Estimates, from a fitted model

For each compound: ML-estimated bulk modulus [gigapascals]; ML-estimated atomic volume [Å³]
Mg0.78Co0.22O is 162, 9.51
Tl$_{1.62}$Cd$_{0.38}$Mn$_2$O$_7$ is 196, 11.26
RbCdSb$_3$ is 26.9, 33.5
Ba$_{0.42}$Pd$_4$Sb$_{10.29}$Si$_{1.71}$ is 78, 23.6
Sc$_2$SiSe$_5$ is 50, 23.9
C$_4$Se$_2$O is 10.5, 17.47
SmYO3 is 150, 14.46
Mn$_{0.5}$Co$_{0.5}$Sb$_3$ is 69, 23.7